Neural-network predictions for known or invented materials.

| Formula | Symmetry | Theory | CBM effective mass [mₑ] |
|---|---|---|---|
| Rb3LiTc2O6 | C2/m | ML-r2SCAN | 10.1 |
| CdV₆O₁₆ | Amm2 | ML-r2SCAN | 1.87 |
| K₅AlO₄ | Pca2₁ | ML-r2SCAN | 0.50 |
| sodium thiophosphate | P4̄3n | ML-r2SCAN | 0.86 |
| YAsS4 | I41/acd | ML-r2SCAN | 1.30 |
| Na₃Y₂TiTe₆ | C2/m | ML-r2SCAN | 2.16 |
| Ag₁₂Mo₄O₁₇ | R3̄m | ML-r²SCAN+U | 1.08 |
| FrRb₃I₄ | Cmmm | ML-r²SCAN+rVV10 | 0.34 |